Machine-learning estimates, not calculations

[ML-predicted r2SCAN+rVV10] film of Pb₂ZrTiO₆(100) [perovskite (110)] on orthorhombic BaTiO₃(010): ideal work of separation = 2.75 J m⁻²
[ML-predicted r2SCAN+rVV10] film of Cu₂GeTe₃(010) on NaAlF₄(010) (remark: this method failed a lab check: work of separation): ideal work of separation = 0.18 J m⁻²
[ML-predicted r2SCAN+rVV10] film of Zr₂Si(001) on BaS₃(001) (remark: this method failed a lab check: work of separation): ideal work of separation = 3.98 J m⁻²
[ML-predicted r2SCAN+rVV10] film of DyH₂(111) on CoSn₂(101): ideal work of separation = 1.54 J m⁻²
[ML-predicted r2SCAN+rVV10] film of Dy₂O₃(110) on cubic LaAlO₃(110): ideal work of separation = 1.73 J m⁻²
[ML-predicted r2SCAN+rVV10] film of CdSnAs₂(100) on YCuO₂(112̄2): ideal work of separation = 0.89 J m⁻²
[ML-predicted r2SCAN+rVV10] film of NbO(100) on ScPt(111): ideal work of separation = 3.1 J m⁻²
[ML-predicted r2SCAN+rVV10] film of Pt₃Ge₂(101) on Ni₂Ge(100): ideal work of separation = 2.42 J m⁻²
[ML-predicted r2SCAN+rVV10] film of Mo₃Ga(110) on Co₂MnGa(110): ideal work of separation = 4.77 J m⁻²
[ML-predicted r2SCAN+rVV10] film of TaIr₃(100) on PdGa(100): ideal work of separation = 3.7 J m⁻²
[ML-predicted r2SCAN+rVV10] film of PtCoO₂(011̄2) on LiO(0001) (remark: this method failed a lab check: work of separation): ideal work of separation = 0.87 J m⁻²
[ML-predicted r2SCAN+rVV10] P63/mcm Zr5Al3C(0001) on Pnma Ru2Si(100): ideal work of separation = 4.79 J m⁻²
[ML-predicted r2SCAN+rVV10] film of Ca(111) on InTaO₄(010) (remark: this method failed a lab check: a work of adhesion's change between two substrates): ideal work of separation = 2.64 J m⁻²
[ML-predicted r2SCAN+rVV10] P63/mcm Zr5Al3C(10-10) on Pnma NdScO3(100) (remark: this method failed a lab check: work of separation): ideal work of separation = 2.08 J m⁻²
[ML-predicted r2SCAN+rVV10] film of RbI(100) on AlN(112̄0): ideal work of separation = 0.41 J m⁻²
[ML-predicted r2SCAN+rVV10] film of BiGaO₃(100) on BaS(100): ideal work of separation = 0.84 J m⁻²